Estimates, from a fitted model

For each compound: ML-estimated enthalpy of formation from the elements [eV/atom]; ML-estimated volume per atom [Å³]; ML-estimated bulk modulus [gigapascals]; ML-estimated thermal conductivity [W m⁻¹ K⁻¹]; ML-estimated fusion temperature [K]
LuCu (Pm-3m): -0.24, 19.42, 80, 44, 1357
PrCo4Ge2IO9: -1.81, 14.30, 100, 2.1, 1672
Ca4Ge6H4SeO21: -2.10, 11.97, 80, 1.9, 1241
Rb2Mn3Ga3Co6Pd: -0.16, 17.38, 67, 10, 1146
KRh0.567B5.103 (Pm-3m): -0.24, 10.93, 140, 20, 2057
Mg3Ni: -0.10, 18.38, 57, 62, 1017
Cs6MnCo3Br2Cl12: -1.76, 30.9, 17, 0.70, 793
ScI2: -1.33, 33.5, 21, 1.6, 1164